Re-terminated rhenium diboride-structured ReB<sub>2</sub> (0001)–Co (0001) interface by ML-r²SCAN+rVV10 (remark: this method failed a lab check) → equilibrium wetting angle θ<sub>eq</sub> 16 °
Ta(110) on ZrO2-ended BaZrO3(001) (cubic perovskite structure) by ML-r²SCAN+rVV10 (remark: this method failed a lab check) → equilibrium wetting angle θ<sub>eq</sub> 112 °
A-type sesquioxide-structured La<sub>2</sub>O<sub>3</sub> (0001)–W (110) interface by ML-r²SCAN+rVV10 (remark: this method failed a lab check) → equilibrium wetting angle θ<sub>eq</sub> 126 °
rock salt-structured VN (110)–Cu<sub>3</sub>Au (111) interface by ML-r²SCAN+rVV10 (remark: this method failed a lab check) → equilibrium wetting angle θ<sub>eq</sub> 52 °
ZrO<sub>2</sub> (110) (polar orthorhombic hafnia type)–Al<sub>3</sub>Sc (111) interface by ML-r²SCAN+rVV10 (remark: this method failed a lab check) → equilibrium wetting angle θ<sub>eq</sub> 91 °
Al(111) on ZrN(110) (rock salt structure) by ML-r²SCAN+rVV10 (remark: this method failed a lab check) → equilibrium wetting angle θ<sub>eq</sub> 3 °
B-terminated aluminium diboride-structured AlB<sub>2</sub> (0001)–Ru (0001) interface by ML-r²SCAN+rVV10 (remark: this method failed a lab check) → equilibrium wetting angle θ<sub>eq</sub> 66 °
rhombohedral trifluoride-structured AlF<sub>3</sub> (01−12)–Mg (0001) interface by ML-r²SCAN+rVV10 (remark: this method failed a lab check) → equilibrium wetting angle θ<sub>eq</sub> 102 °
rock salt-structured VC (001)–Nb (110) interface by ML-r²SCAN+rVV10 (remark: this method failed a lab check) → equilibrium wetting angle θ<sub>eq</sub> 51 °
Mn5Si3-structured Ti<sub>5</sub>Si<sub>3</sub> (10−10)–CuZn (110) interface by ML-r²SCAN+rVV10 (remark: this method failed a lab check) → equilibrium wetting angle θ<sub>eq</sub> 17 °
β-NaFeO2-structured LiGaO<sub>2</sub> (010)–Ru (0001) interface by ML-r²SCAN+rVV10 (remark: this method failed a lab check) → equilibrium wetting angle θ<sub>eq</sub> 119 °
Ni(111) on Mo-ended MoC(0001) (tungsten carbide structure) by ML-r²SCAN+rVV10 (remark: this method failed a lab check) → equilibrium wetting angle θ<sub>eq</sub> 8 °
VSi-terminated A15-structured V<sub>3</sub>Si (001)–Ca (001) interface by ML-r²SCAN+rVV10 (remark: this method failed a lab check) → equilibrium wetting angle θ<sub>eq</sub> 0 °
TiN(001) on C-ended Ti3AlC(111) (antiperovskite structure) by ML-r²SCAN+rVV10 (remark: this method failed a lab check) → equilibrium wetting angle θ<sub>eq</sub> 54 °
Cu3Au(111) on Sr-ended SrVO3(001) (cubic perovskite structure) by ML-r²SCAN+rVV10 (remark: this method failed a lab check) → equilibrium wetting angle θ<sub>eq</sub> 109 °
ZrO<sub>2</sub> (111) (baddeleyite type)–Li (110) interface by ML-r²SCAN+rVV10 (remark: this method failed a lab check) → equilibrium wetting angle θ<sub>eq</sub> 1 °
ilmenite-structured ZnTiO<sub>3</sub> (0001)–CoAl (110) interface by ML-r²SCAN+rVV10 (remark: this method failed a lab check) → equilibrium wetting angle θ<sub>eq</sub> 122 °
B-terminated aluminium diboride-structured AlB<sub>2</sub> (0001)–Ni (001) interface by ML-r²SCAN+rVV10 (remark: this method failed a lab check) → equilibrium wetting angle θ<sub>eq</sub> 54 °
TaN-terminated TaN (11−21) (ε-TaN type)–Pt (111) interface by ML-r²SCAN+rVV10 (remark: this method failed a lab check) → equilibrium wetting angle θ<sub>eq</sub> 22 °
Ta(110) on LiF(001) (rock salt structure) by ML-r²SCAN+rVV10 (remark: this method failed a lab check) → equilibrium wetting angle θ<sub>eq</sub> 152 °
anti-CdI2-structured Nb<sub>2</sub>C (01−11)–Sn (100) interface by ML-r²SCAN+rVV10 (remark: this method failed a lab check) → equilibrium wetting angle θ<sub>eq</sub> 0 °
rutile-structured ZnF<sub>2</sub> (110)–K (110) interface by ML-r²SCAN+rVV10 (remark: this method failed a lab check) → equilibrium wetting angle θ<sub>eq</sub> 2 °
ZrO<sub>2</sub> (100) (polar orthorhombic hafnia type)–CuAu (101) interface by ML-r²SCAN+rVV10 (remark: this method failed a lab check) → equilibrium wetting angle θ<sub>eq</sub> 113 °
CuAl2-structured Ta<sub>2</sub>Si (112)–Al (111) interface by ML-r²SCAN+rVV10 (remark: this method failed a lab check) → equilibrium wetting angle θ<sub>eq</sub> 0 °
rutile-structured IrO<sub>2</sub> (101)–Mo (110) interface by ML-r²SCAN+rVV10 (remark: this method failed a lab check) → equilibrium wetting angle θ<sub>eq</sub> 67 °
paratellurite-structured TeO<sub>2</sub> (100)–CuZn (110) interface by ML-r²SCAN+rVV10 (remark: this method failed a lab check) → equilibrium wetting angle θ<sub>eq</sub> 131 °
Ta-terminated ε-Fe2N-structured Ta<sub>2</sub>N (0001)–RuAl (110) interface by ML-r²SCAN+rVV10 (remark: this method failed a lab check) → equilibrium wetting angle θ<sub>eq</sub> 11 °
Fe(110) on LaGaO3(120) (orthorhombic perovskite structure) by ML-r²SCAN+rVV10 (remark: this method failed a lab check) → equilibrium wetting angle θ<sub>eq</sub> 111 °
X1 oxyorthosilicate-structured La<sub>2</sub>SiO<sub>5</sub> (100)–In (101) interface by ML-r²SCAN+rVV10 (remark: this method failed a lab check) → equilibrium wetting angle θ<sub>eq</sub> 55 °
V-terminated 211 MAX-structured V<sub>2</sub>AlC (0001)–Pt (001) interface by ML-r²SCAN+rVV10 (remark: this method failed a lab check) → equilibrium wetting angle θ<sub>eq</sub> 0 °
rock salt-structured TiN (001)–Pd (111) interface by ML-r²SCAN+rVV10 (remark: this method failed a lab check) → equilibrium wetting angle θ<sub>eq</sub> 62 °
paratellurite-structured TeO<sub>2</sub> (101)–Na (110) interface by ML-r²SCAN+rVV10 (remark: this method failed a lab check) → equilibrium wetting angle θ<sub>eq</sub> 8 °